Approximate values from a learned model for real and hypothetical materials (not calculations).

crystal & space group & functional & unscreened plasma frequency [eV] \\
\hline
Nb$_2$RuCu$_3$Ga$_4$ & No. 115 & ML-r²SCAN & 3.2 \\
TiSnGe3Pd10 & Pmmm & ML-r²SCAN & 3.4 \\
VTe$_3$ & No. 25 & ML-r²SCAN+rVV10 & 3.0 \\
Y$_3$Ca$_3$RuBi$_2$ & No. 189 & ML-r²SCAN+rVV10 & 1.7 \\